Estimates, from a fitted model

Nominal ML-estimated c-axis lattice constant of the gallium scandium mercury sulfide Ga3ScHgS7 (P6_3): 14.89 ångströms

Nominal ML-estimated c-axis lattice constant of the platinum mercury phosphide Pt5HgP (P4/mmm): 4.636 ångströms